Surrogate-model predictions for real and hypothetical materials (not calculations)

At the ML-r2SCAN+rVV10 level, Re10H9Mo2N3O8 in P-1, triclinic shows a distance to the next valence band of 0.039 eV.
At the ML-DFT (r2SCAN) level, ScTi2AlN in P4/mmm, tetragonal shows a reflectance (450 nm) of 53.8 %.
According to ML-r2SCAN+rVV10, Cs3Er2Cl9 in R-3c, rhombohedral has a hole mass (in the ab plane) of 2.93 m_e.
According to ML-DFT (r2SCAN), Ti3TeN in Cmcm, orthorhombic has a cohesive energy of 5.32 eV/atom.
According to ML-DFT (r2SCAN), TiAlMo2 in Fm-3m, cubic has a reflectance (633 nm) of 55.2 %.
According to ML-r2SCAN shifted to the HSE06 gap, CaAgSF in Pccm, orthorhombic has an efficiency of an ideal solar cell 0.5 μm thick by direct absorption of 6.5 %.
According to ML-DFT (r2SCAN), Tm8Lu4Ga2GeS6 in Cmcm has a sunlight absorbed by an opaque piece of 51.4 %.
At the ML-HSE06 + spin-orbit coupling level, a GaSb/Al0.5Ga0.5As0.8125Sb0.1875 heterostructure, pseudomorphic on GaSb(001) shows an estimated first layer's gap of 0.59 eV.